Machine-learning estimates, not calculations

| Crystal | Functional | Remark | Ideal work of separation [J/m^2] |
|---|---|---|---|
| Cmcm YGe(010) on Cmme Pb2OClF(111) | ML-estimated r2SCAN+rVV10 | this method failed a lab check: work of separation | 1.59 |
| Mg(0001) (P6_3/mmc) on top of CaTi2O4(021) (Cmcm) | ML-estimated r2SCAN+rVV10 | - | 2.07 |
| Pb(111) on a BaO-terminated cubic perovskite-type BaSnO3(001) substrate | ML-estimated r2SCAN+rVV10 | this method failed a lab check: a work of adhesion's change between two substrates | 0.54 |
| Mn2Au(103) (I4/mmm) on top of Bi3Se4(0001) (R-3m) | ML-estimated r2SCAN+rVV10 | - | 1.51 |